Surrogate-model predictions

| crystal | symmetry | system | functional | result |
|---|---|---|---|---|
| beta-Si₃N₄ | - | Li–P complex (Liᵢ–P_Si) | surrogate HSE06 | binding energy of the complex ((P_Si-Liᵢ)[4−] from P_Si[3−] + Liᵢ[−], isolated defects minus complex) 1.05 eV |
| bixbyite In2O3 | Ia-3 | Be on In's site next to Ca on In's site | estimated HSE06 | binding energy of the complex (neutral defects, isolated defects minus complex) 1.34 eV |
| 4H-SiC | - | vanadium-on-Si substitution next to a Cu-on-C substitution | ML-estimated HSE06 | binding energy of the complex ((Cu_C-vanadium_Si)[+] from Cu_C[0] + vanadium_Si[+], isolated defects minus complex) 1.42 eV |
| Ge | - | Na–F complex (Naᵢ–Fᵢ) | ML-HSE06 | binding energy of the complex ((Fᵢ-Naᵢ)[0] from Fᵢ[−] + Naᵢ[+], isolated defects minus complex) 0.53 eV |
| HfZrO4 | Pc | Hf on O's site next to a vacancy of O, an ordered alloy | estimated HSE06 | binding energy of the complex ((Hf_O-Vac_O)[6+] from Hf_O[4+] + Vac_O[2+], isolated defects minus complex) 0.07 eV |
| monoclinic HfO2 | P21/c | Cd on Hf's site next to a vacancy of Hf | estimated HSE06 | binding energy of the complex ((Cd_Hf-Vac_Hf)[3−] from Cd_Hf[2−] + Vac_Hf[−], isolated defects minus complex) 0.17 eV |
| GaN | - | O–Ga complex (Oᵢ–Gaᵢ) | estimated HSE06 | binding energy of the complex (Fermi level at the valence band maximum, isolated defects minus complex) 0.73 eV |
| alpha-Al₂O₃ | R3̄c | vacancy–Ba complex (VO–BaAl) | ML-estimated HSE06 | binding energy of the complex (Fermi level at the valence band maximum, isolated defects minus complex) 1.64 eV |